compound, symmetry, theory, maximum piezoelectric strain constant in shear [pC/N]
ZnIn2TeO3, P1, ML-r²SCAN+rVV10 and r²SCAN, 23.7
Cu2CdGeS4, Pmn21, ML-DFT-r2SCAN, 6.6
Al8Ga2Ag2Ge5Te6O16, P1, ML-DFT-r2SCAN, 9.1
BaSi7N10, Pc, ML-DFT-r2SCAN, 2.28
Zn2Hg6Te4Se3S, C2, ML-r²SCAN+rVV10 and r²SCAN, 10.6
CaZn2TeO6, R3, ML-DFT-r2SCAN, 20.8
MgBi2Te2Se2, C2, ML-r²SCAN+rVV10 and r²SCAN, 42
ZnTi(SeO4)3, R3c, ML-DFT-r2SCAN, 7.2
Sm3FeO6, R3, ML-r²SCAN+U and HSE06, 9.8
La4Y2O9, P1, ML-DFT-r2SCAN, 3.02
SrBa3Si4O12, Pm, ML-DFT-r2SCAN, 3.15
Ni2SiO4, I-42d, ML-DFT-r2SCAN, 4.9